Source of all values: a machine-learned model estimating the named method's output, not calculations or measurements. Some random noise has been added.

Within surrogate HSE, the vacancy-dopant cluster binding energy (amount by which the neutral cluster lies below all its isolated neutral parts) for a single Si2Al2V defect in diamond-cubic Ge (Fd-3m) comes to 1.2 eV.
For the vacancy-dopant cluster Sb2Sn2V in diamond cubic elemental silicon (#227) (remark: all defects neutral), the total binding energy expected from surrogate HSE is 4.78 eV.
Q: What is the surrogate HSE interstitial trapping energy (energy before capture minus energy after, neutral charge states throughout) for a single fluorine interstitial trapped by the In2V cluster in diamond-cubic germanium (Fd-3m)? A: about 1.9 eV.
Estimated binding energy (positive if they attract) (between neutral defects) for Mn on Si's site next to interstitial Zn in diamond cubic Si (Fd-3m) (surrogate HSE): 2.3 eV.
For a system consisting of the Li_Ge–W_Ge complex in zinc-blende Si0.5Ge0.5 (F-43m, an ordered alloy), the surrogate HSE binding energy (positive if they attract) (between neutral defects) is 0.9 eV.
The surrogate HSE prediction for the binding energy of the complex for neutral pair from neutral constituents (energy cost of separating the pair) of a complex of substitutional Sr and substitutional As (Sr_Si–As_Si) in diamond cubic Si is about 2.1 eV.
For reference, the surrogate HSE binding energy (positive if they attract) (between neutral defects) for a complex of a Fe-on-Si substitution and an O-on-Ge substitution in zinc-blende SiGe (an ordered alloy) is 2.0 eV.
For the barium–scandium complex (Ba_Ge–Sc_Ge) in zinc-blende Si0.5Ge0.5 (ordered alloy), the pair binding energy for neutral defects (energy released on pairing) expected from surrogate HSE is 2.33 eV.
If you need the attachment energy (one extra neutral interstitial joining a neutral cluster, positive if bound) for a vacancy whose nearest neighbours include four Bi in Si with an interstitial lithium atom attached, surrogate HSE gives 0.51 eV.
The surrogate HSE number for the incremental binding energy (separate cluster and interstitial minus the combined complex, all neutral) of the Ni_i defect added to the MgV cluster in diamond-cubic Ge is 2.2 eV.
For the Auᵢ–W_Si complex in zincblende GeSi (an ordered alloy), the pairing energy (positive means attraction) for neutral defects expected from surrogate HSE is about 3.03 eV.
The surrogate HSE binding energy (positive if they attract) (between neutral defects) for Y incorporated on the Ge sublattice complexed with B incorporated on the Ge sublattice in zinc-blende Si0.5Ge0.5 (an ordered alloy) is about 0.8 eV.
